Surrogate-model predictions

crystal; symmetry; case; theory; remark; +2/+1 level relative to the VBM [eV]
wurtzite GaN; P63mc; first-neighbour pair formed by a single Sc atom replacing Ga and W on the Ga sublattice; estimated HSE06; shallow levels aren't counted; 1.88